Properties predicted by machine learning for materials that may not exist:

ML-DFT (r2SCAN) run on MnSbMg (#29) finished: estimated bandgap energy = 0.00 eV
ML-r2SCAN+rVV10 run on amorphous TiO₂-La₂O₃-SiO₂ (molar ratio 69.6:10.5:19.9) (remark: a learned potential made the glass) finished: energy of formation = -3.36 eV per atom
ML-DFT (r2SCAN) run on Ag₂Ta₂Sm₂Sr₂O₁₁ (#2) finished: mh = 4.1 mₑ
ML-DFT (r2SCAN) run on Y₆As₅S (#12) finished: ħω_p = 3.34 eV
ML-r2SCAN+rVV10 run on Bi₇IrP₈O₃₂ (#1) finished: mh = 15.4 mₑ
ML-DFT (r2SCAN) run on SrCa6Al (C2/c), neutral Sr vacancy, Sr-rich finished: ΔEf = 1.09 eV
ML-HSE06+SOC run on AlSb/Cd0.4375Mg0.5625S0.4375Se0.5625 on GaSb(001) (remark: this method failed a lab check) finished: valence band offset Ev(AlSb) − Ev(Cd₀.₄₃₇₅Mg₀.₅₆₂₅S₀.₄₃₇₅Se₀.₅₆₂₅) = 1.76 eV
ML-DFT (r2SCAN) run on Nb3B3Hg (Cmcm), B and Nb on each other's sites, charge: 0 finished: formation energy of a close antisite pair = 6.86 eV
ML-DFT (r2SCAN) run on Sn₆Ag₃Ni₄V₂ (#38) finished: shear modulus μ = 46.3 GPa
ML-r2SCAN+rVV10 with HSE06 band edges run on Sn3GeSe8 (P-3m1), Pt on Ge's site, in the growth that favours it most (remark: further charges may be stable) finished: midgap formation energy = 0.19 eV
ML-r2SCAN+rVV10 run on Ag(111) on Si-ended W5Si3(110) (W5Si3 structure) (remark: this method failed a lab check) finished: W_sep = 2.04 J m-2
ML-r2SCAN+D3 run on amorphous Ga11Si7S82 (remark: a learned potential made the glass) finished: ΔEf = -0.23 eV per atom
ML-r2SCAN+rVV10 run on Pt₂BaAs₄ (#139) finished: bulk elastic modulus = 93 GPa
ML-hybrid DFT (HSE06) run on CdAl2SnSb4 (I-4), S on Sb's site (remark: further charges may be stable) finished: charge-state transition level (0/-1) referenced to the VBM = 0.67 eV
an ML model of a dielectric-dependent hybrid+SOC run on SrGeO₃/LaAlO₃ heterojunction, pseudomorphic on SrTiO₃(001) (remark: this method failed a lab check) finished: conduction band offset Ec(LaAlO₃) − Ec(SrGeO₃) = 3.24 eV
ML-r2SCAN+rVV10 with HSE06 band edges run on SnAgNaTe₂ (#62), Ag-on-Te antisite, in the growth limit that most favours this defect (remark: further charges may be stable) finished: midgap formation energy = 1.39 eV